Machine-learning estimates, not calculations

## beta-gallium oxide, tin–tellurium complex (Sn<sub>Ga</sub>–Te<sub>O</sub>)
surrogate HSE06 results
binding energy (positive if they attract) (Sn_Ga(+1) + Te_O(+4) → Sn_Ga–Te_O(+5)): -1.63 eV

## wurtzite gallium nitride, carbon–cobalt complex (C<sub>Ga</sub>–Co<sub>i</sub>)
ML-predicted HSE06 results
binding energy (positive if they attract) (Fermi level at the valence band's top): 0.11 eV

## zinc-blende gallium arsenide, defect pair of an interstitial carbon atom and an interstitial vanadium atom
ML-predicted HSE06 results
binding energy (positive if they attract) (C_i(-1) + vanadium_i(+1) → C_i–vanadium_i(0)): 1.53 eV

## cubic indium oxide, iodine–tungsten complex (I<sub>O</sub>–W<sub>In</sub>)
ML-predicted HSE06 results
binding energy (positive if they attract) (I_O(+1) + W_In(+3) → I_O–W_In(+4)): -1.19 eV

## CaF2 (Fm-3m), Y on Ca's site next to interstitial Na
surrogate HSE06 results
binding energy (positive if they attract) (Y_Ca(+1) + Na_i(+1) → Y_Ca–Na_i(+2)): -0.39 eV

## hafnon (hafnium silicate), niobium–silicon complex (Nb<sub>Hf</sub>–Si<sub>Hf</sub>)
ML-predicted HSE06 results
binding energy (positive if they attract) (Nb_Hf(-1) + Si_Hf(-1) → Nb_Hf–Si_Hf(-2)): 0.29 eV

## wurtzite zinc oxide, aluminum–phosphorus complex (Al<sub>Zn</sub>–P<sub>Zn</sub>)
surrogate HSE06 results
binding energy (positive if they attract) (Al_Zn(+1) + P_Zn(+3) → Al_Zn–P_Zn(+4)): -1.33 eV

## diamond cubic silicon, silver–copper complex (Ag<sub>Si</sub>–Cu<sub>i</sub>)
ML-estimated HSE06 results
binding energy (positive if they attract) (between neutral defects): 1.23 eV

## alpha-alumina (R-3c, #167), cadmium–potassium complex (Cd<sub>Al</sub>–K<sub>Al</sub>)
ML-HSE06 results
binding energy (positive if they attract) (Cd_Al(0) + K_Al(0) → Cd_Al–K_Al(0)): 0.88 eV

## zinc-blende gallium phosphide, tin–tungsten complex (Sn<sub>Ga</sub>–W<sub>Ga</sub>)
ML-predicted HSE06 results
binding energy (positive if they attract) (Sn_Ga(+1) + W_Ga(+2) → Sn_Ga–W_Ga(+3)): -0.67 eV

## cuprite cuprous oxide, hafnium–zirconium complex (Hf<sub>Cu</sub>–Zr<sub>Cu</sub>)
ML-estimated HSE06 results
binding energy (positive if they attract) (Fermi level at mid-gap): -0.21 eV

## ordered Hf<sub>0.5</sub>Zr<sub>0.5</sub>O<sub>2</sub> (Pc, #7), antimony–selenium complex (Sb<sub>Zr</sub>–Se<sub>O</sub>), an ordered alloy
estimated HSE06 results
binding energy (positive if they attract) (Sb_Zr(+1) + Se_O(+4) → Sb_Zr–Se_O(+5)): -0.41 eV

## α-germanium, zinc–nitrogen complex (Zn<sub>Ge</sub>–N<sub>i</sub>)
ML-estimated HSE06 results
binding energy (positive if they attract) (between neutral defects): 1.35 eV

## baddeleyite-type hafnium oxide, nitrogen–sodium complex (N<sub>O</sub>–Na<sub>i</sub>)
ML-HSE06 results
binding energy (positive if they attract) (N_O(+2) + Na_i(+1) → N_O–Na_i(+3)): -0.39 eV

## ZB indium phosphide, fluorine–zinc complex (F<sub>P</sub>–Zn<sub>In</sub>)
surrogate HSE06 results
binding energy (positive if they attract) (between neutral defects): 1.68 eV

## IGZO (InGaZnO<sub>4</sub>) (P2/m, #10), hafnium–potassium complex (Hf<sub>Zn</sub>–K<sub>In</sub>), an ordered alloy
ML-estimated HSE06 results
binding energy (positive if they attract) (Hf_Zn(+2) + K_In(-2) → Hf_Zn–K_In(0)): 1.25 eV

## alpha-quartz GeO2 (P3121), vacancy of O next to interstitial K
estimated HSE06 results
binding energy (positive if they attract) (v_O(0) + K_i(-1) → v_O–K_i(-1)): 0.58 eV

## tetragonal strontium titanate (I4/mcm, #140), aluminum–iron complex (Al<sub>Sr</sub>–Fe<sub>Ti</sub>)
ML-estimated HSE06 results
binding energy (positive if they attract) (between neutral defects): 2.53 eV

## monoclinic zirconia, phosphorus–titanium complex (P<sub>O</sub>–Ti<sub>Zr</sub>)
estimated HSE06 results
binding energy (positive if they attract) (P_O(+5) + Ti_Zr(0) → P_O–Ti_Zr(+5)): 1.23 eV

## β-Si3N4 (P63/m), Li on Si's site next to Na on Si's site
ML-HSE06 results
binding energy (positive if they attract) (between neutral defects): 2.56 eV

## cubic scandium oxide (Ia-3, #206), phosphorus–sulfur complex (P<sub>O</sub>–S<sub>O</sub>)
ML-estimated HSE06 results
binding energy (positive if they attract) (P_O(+5) + S_O(+2) → P_O–S_O(+7)): -0.15 eV

## hexagonal boron nitride, aluminum–sodium complex (Al<sub>B</sub>–Na<sub>i</sub>)
ML-estimated HSE06 results
binding energy (positive if they attract) (Fermi level at the conduction band's bottom): 2.35 eV

## diamond (carbon), chlorine–iron complex (Cl<sub>i</sub>–Fe<sub>i</sub>)
ML-HSE06 results
binding energy (positive if they attract) (Cl_i(0) + Fe_i(0) → Cl_i–Fe_i(0)): 2.3 eV

## w-aluminum nitride, arsenic–strontium complex (As<sub>Al</sub>–Sr<sub>Al</sub>)
ML-predicted HSE06 results
binding energy (positive if they attract) (between neutral defects): 2.82 eV

## α-quartz silica (P3<sub>2</sub>21, #154), lithium–niobium complex (Li<sub>Si</sub>–Nb<sub>Si</sub>)
ML-predicted HSE06 results
binding energy (positive if they attract) (Fermi level at the valence band's top): 0.47 eV

## 4H-silicon carbide (P6<sub>3</sub>mc, #186), boron–scandium complex (B<sub>Si</sub>–Sc<sub>C</sub>)
ML-estimated HSE06 results
binding energy (positive if they attract) (between neutral defects): 3.13 eV

## 2H-tungsten disulfide, sodium–chlorine complex (Na<sub>W</sub>–Cl<sub>i</sub>)
ML-estimated HSE06 results
binding energy (positive if they attract) (Fermi level at the valence band's top): 1.74 eV

## zinc-blende Si<sub>0.5</sub>Ge<sub>0.5</sub>, magnesium–antimony complex (Mg<sub>Ge</sub>–Sb<sub>Si</sub>), an ordered alloy
ML-predicted HSE06 results
binding energy (positive if they attract) (Mg_Ge(-2) + Sb_Si(+1) → Mg_Ge–Sb_Si(-1)): 1.07 eV

## rutile (titanium dioxide), indium–chromium complex (In<sub>Ti</sub>–Cr<sub>i</sub>)
ML-predicted HSE06 results
binding energy (positive if they attract) (In_Ti(-1) + Cr_i(+3) → In_Ti–Cr_i(+2)): 0.34 eV

## α-tin monoxide (P4/nmm, #129), hafnium–sulfur complex (Hf<sub>Sn</sub>–S<sub>O</sub>)
surrogate HSE06 results
binding energy (positive if they attract) (Hf_Sn(0) + S_O(0) → Hf_Sn–S_O(0)): -0.04 eV